Learned estimates of DFT results for real and hypothetical materials:

hexagonal GaHf3Zr5 (P6_3/mcm), neutral V_Hf center, under hafnium-rich conditions by ML-DFT-r2SCAN → energy of formation 2.44 eV